K2Ag2GeS4 in C2/c / ML-DD-r2SCANH with spin-orbit coupling / estimated band gap: 3.32 eV